Approximate values from a learned model for known or invented materials (not first-principles results):

With ML-HSE, we obtain for Sc2Cu2Be3O5Se2 (I4/mmm, No. 139) a clamped-ion dielectric permittivity ε(∞) of 5.39.

With ML-r²SCAN, we obtain for Mg4SeO3 (P3121, No. 152) an electronic dielectric permittivity ε_el (r2SCAN meta-GGA) of 3.65.

With ML-r²SCAN+U and HSE06, we obtain for NiLa2Sr2Te2O12 (R-3, No. 148) a clamped-ion dielectric permittivity ε(∞) of 3.85.

Calculations on Zn2SrN2 (I4/mcm, No. 140) with ML-r²SCAN yield a clamped-ion dielectric permittivity ε(∞) of 6.90.

Calculations on CaCsH2F (P4/mmm, No. 123) with ML-r²SCAN yield a clamped-ion dielectric permittivity ε(∞) of 2.89.

Calculations on Ca3Ba6Si3H22 (Pnma, No. 62) with ML-r²SCAN yield a clamped-ion dielectric permittivity ε(∞) of 4.67.

Calculations on AlCa3Sb3 (Pnma, No. 62) with ML-HSE yield a clamped-ion dielectric permittivity ε(∞) of 10.0.

With ML-HSE, we obtain for CuCaF4 (Pnc2, No. 30) a clamped-ion dielectric permittivity ε(∞) of 2.26.

Calculations on CrLaMgS4 (Imma, No. 74) with ML-r²SCAN and PBEsol+U yield a clamped-ion dielectric permittivity ε(∞) of 6.87.

Calculations on Bi5GaTe8 (I-4) with ML-r²SCAN and r²SCAN+rVV10 yield a clamped-ion dielectric permittivity ε(∞) of 24.5.

Calculations on Na2RbCsI4 (P2/m, No. 10) with ML-r²SCAN+rVV10 and HSE06 yield a clamped-ion dielectric permittivity ε(∞) of 2.97.

With ML-HSE, we obtain for BiV3Ho2S12 (P1, No. 1) a clamped-ion dielectric permittivity ε(∞) of 7.85.

With ML-r²SCAN and r²SCAN+rVV10, we obtain for Mg2Zn2Po3Se (C2) a clamped-ion dielectric permittivity ε(∞) of 7.38.

Calculations on InAuGeSe3 (Cmcm, No. 63) with ML-HSE yield a clamped-ion dielectric permittivity ε(∞) of 12.8.

Calculations on Ta2MgSr3O9 (P-3m1, No. 164) with ML-HSE yield a clamped-ion dielectric permittivity ε(∞) of 3.86.

With ML-HSE, we obtain for OsSnMg2CaO8 (C2/m, No. 12) a clamped-ion dielectric permittivity ε(∞) of 4.66.

Calculations on Fe(C4H4N8)(RhCN)2·2H2O (P-1) with ML-r²SCAN and r²SCAN+rVV10 yield a clamped-ion dielectric permittivity ε(∞) of 3.74.

With ML-r²SCAN, we obtain for Nb2In24O41 (P222, No. 16) a clamped-ion dielectric permittivity ε(∞) of 4.49.

With ML-HSE, we obtain for InGa2P3 (Cmc21) a clamped-ion dielectric permittivity ε(∞) of 9.0.

With ML-r²SCANh, we obtain for Ca2O(SO4) (P21/c) a clamped-ion dielectric permittivity ε(∞) of 2.63.

With ML-HSE, we obtain for olivine-type Ca2GeS4 a clamped-ion dielectric permittivity ε(∞) of 4.16.

Calculations on Sc2Zn2O5 (Cc, No. 9) with ML-r²SCAN and HSE06 yield a clamped-ion dielectric permittivity ε(∞) of 3.87.

Calculations on CoMg30SrO32 (P4/mmm, No. 123) with ML-r²SCAN+U and HSE06 yield a clamped-ion dielectric permittivity ε(∞) of 3.03.

With ML-r²SCAN, we obtain for Sn6CrGeO11 (P21, No. 4) an electronic dielectric permittivity ε_el (r2SCAN meta-GGA) of 5.33.

With ML-HSE, we obtain for Bi2O5S (P42/mmc, No. 131) a clamped-ion dielectric permittivity ε(∞) of 4.82.

With ML-HSE, we obtain for Mn3Sc2GeTe3S5 (C2/m, No. 12) a clamped-ion dielectric permittivity ε(∞) of 9.9.

With ML-HSE, we obtain for BaZrF6 (R-3m, No. 166) a clamped-ion dielectric permittivity ε(∞) of 2.33.

Calculations on CdBa3O4 (Cmmm, No. 65) with ML-r²SCAN0 yield a clamped-ion dielectric permittivity ε(∞) of 3.87.

Calculations on Ca2Cs2Si3O9 (P-1, No. 2) with ML-r²SCAN yield a clamped-ion dielectric permittivity ε(∞) of 2.67.

Calculations on SrRb2Br4 (Cmcm, No. 63) with ML-r²SCAN and r²SCAN+rVV10 yield a clamped-ion dielectric permittivity ε(∞) of 2.62.

Calculations on AlZnAgTe3 (P-1, No. 2) with ML-r²SCAN and r²SCAN+rVV10 yield a clamped-ion dielectric permittivity ε(∞) of 7.77.

With ML-HSE, we obtain for Be2KNa2F7 (P-421m, No. 113) a clamped-ion dielectric permittivity ε(∞) of 1.86.